ML-r2SCAN meta-GGA gives LaFeZn in P21/m a lowest plasmon excitation energy of 12.2 eV.

ML-r2SCAN+rVV10 gives NdPt2(111) (Fd-3m)/HfW2(111) (Fd-3m) a Φ(NdPt2) − Φ(HfW2) of -1.00 eV.

ML-r2SCAN+SOC predicts that ordered Cs0.5K0.5SH in Pm has an energy separation of the spin-split valence bands of 0.00 meV.

ML-r2SCAN+U shifted to the HSE06 gap gives BiCuCr2O8 in I-4m2 a refractive index in the long-wavelength limit of 2.76.

ML-r2SCAN meta-GGA predicts that GdCd4O(ScO3)3 in I-4 has a ferromagnetic stabilization energy relative to the lowest competing magnetic order of 0 meV per magnetic atom.

ML-r2SCAN meta-GGA predicts that Zr2Be3Cu6Sb3Mo2S18 in Pmmm has a smallest principal plasma frequency of 0.51 eV.

ML-DFT (PBEsol) predicts that Ca3Ag in Pm-3m has a magnetic moment per atom of 0.002 μB per atom.

ML-r2SCAN+rVV10 predicts that LiBiNpS4 in Imma has a splitting of the top two valence bands of 0.073 eV.

ML-r2SCAN meta-GGA predicts that ScVNi4Ga2 in P4/mmm has a ρ × λ (best axis) of 13.2 ×10⁻¹⁶ Ω m².

ML-r2SCAN meta-GGA gives Ta2Sn in P-3m1 a vib. free energy (1000 K) of -429 meV atom⁻¹.

ML-r2SCAN meta-GGA gives HoTiSb in F-43m (remark: 4f levels left out) an estimated band-gap energy (incl. SOC) of 0.00 eV.

ML-r2SCAN meta-GGA predicts that La3GdCu2O8 in P4mm has a m_h* (ab plane) of 0.40 m_e.